Estimated by a model fitted to DFT

Q: What does ML-r2SCAN+rVV10 give for ZnSe(110) covered by RbHoO2(10-11)?
A: The work of separation is 0.76 J/m².

Task: estimate the ML-r2SCAN+rVV10 result for SiSe2(110) covered by Ca3WO6(001).
Answer: work of separation 0.37 J/m²

Task: estimate the ML-r2SCAN+rVV10 result for TmAu(111) covered by Sb(01-15).
Answer: work of separation 1.99 J/m²

Task: estimate the ML-r2SCAN+rVV10 result for Ba2ZnAs2(010) covered by Tb(10-10) (remark: this method failed a lab check: work of separation).
Answer: work of separation 1.12 J/m²